Source of all values: a machine-learned model estimating the named method's output, not calculations or measurements. Some random noise has been added.

[estimated r2SCAN] The impurity-modified work of separation for Fe(110) bonded to NiGe(011) (MnP structure) with C at 7.5 atoms per nm² in between (remark: not checked against measurements) is about 2.47 J/m2.
Q: What is the estimated r2SCAN+rVV10 work of separation for Li(110) in contact with ζ-Fe2N-type Mo2C(111) across an interface containing 7.1 C atoms per square nanometre (remark: this method has passed no lab check, and failed one on pairs that react)? A: about 2.48 J/m2.
The predicted defect binding energy (pair and separate parts all uncharged, positive means bound) for a single O atom replacing Se immediately neighbouring substitutional O on the Se site in WSe2 (P63/mmc), using estimated HSE06, is 0.4 eV.
According to estimated r2SCAN, the relaxed adhesion energy (work per area to split the interface, minimized over which surface keeps the impurity) for an overlayer of Rh(001) on bixbyite-type Sc2O3(110) with 4.4 atoms of Cl per square nanometre at the buried interface (remark: not checked against measurements) equals about 0.38 J/m2.
For the complex formed when the Zr interstitial joins a complex of one vacancy and four Ga on adjoining lattice sites in silicon, the capture energy (drop in energy on adding one neutral interstitial to the neutral cluster) at the estimated HSE06 level of theory is about 2.3 eV.
In the case of VN(001) (rock salt structure) coated with Rh(111), with Si at an areal density of 4.3 nm^-2 at the boundary (remark: this method has passed no lab check, and failed one on pairs that react), the relaxed film-substrate work of separation from estimated r2SCAN+rVV10 is 2.0 J/m2.
For one Bi atom in place of a host C atom adjacent to substitutional Na on the C site in diamond (remark: all defects neutral), the pairwise binding energy at the estimated HSE06 level of theory is about 8.0 eV.
In the estimated r2SCAN+rVV10 description of the Co(0001)/fluorite-type ThO2(111) interface after the addition of C at a coverage of 0.11 ML (remark: this method failed a lab check: a work of adhesion's change between two substrates), the separation energy per unit area (after relaxation, impurity kept on the side that minimizes the energy) is 1.1 J/m2.
Estimated r2SCAN | an interface holding 0.53 ML of N between Ru(0001) and SrO(001) (rock salt structure) (remark: not checked against measurements) | separation energy per unit area (after relaxation, impurity kept on the side that minimizes the energy) | about 0.7 J/m²
For one Pd atom in an interstitial position at the interface of SiGe(110) with an overlayer of V3Ge (remark: an idealized interface), estimated r2SCAN gives the segregation energy (energy change on moving the dopant from inside the semiconductor to its most stable interface site) as -1.2 eV.
The estimated HSE06 result for the pairing energy (isolated neutral defects minus neutral pair, positive if bound) of a complex of substitutional Bi on the O site and Zn at an interstitial site at nearest-neighbour separation in SnO is 0.59 eV.
For reference, the estimated r2SCAN+rVV10 relaxed interfacial work of separation for CuAu(101) on TaSi2(11-21) (C40 structure) with 7.8e14 atoms/cm² of O where the two meet (remark: this method has passed no lab check, and failed one on pairs that react) is about 1.4 J/m2.
Question: For Ga(010) in contact with MgF2(100) (rutile structure) across an interface containing 8.0 Cl atoms per square nanometre (remark: this method failed a lab check: a work of adhesion's change between two substrates), what is the work of separation in estimated r2SCAN+rVV10? Answer: 0.18 J/m2.
For the interfacial segregation energy for one Mn atom in an interstitial position at an interface site in the Pt3Pb/Si(001) stack (remark: an idealized interface), the estimated r2SCAN value is about -1.7 eV.
As for interstitial S and interstitial Cr on neighbouring sites in polar orthorhombic HfO2 (remark: all defects neutral), the pair binding energy with estimated HSE06 comes out at 3.3 eV.
Result for the S_i defect at the interface of Al (fcc) on Ge(111) (remark: an idealized interface), estimated r2SCAN level, bulk-to-interface segregation energy: -2.20 eV.
Modelling the Ag_i defect immediately neighbouring a single Mn atom replacing Cd in zinc-blende CdTe with estimated HSE06, one finds that the binding energy (neutral pair relative to its separate neutral parts, positive if bound) is 0.5 eV.
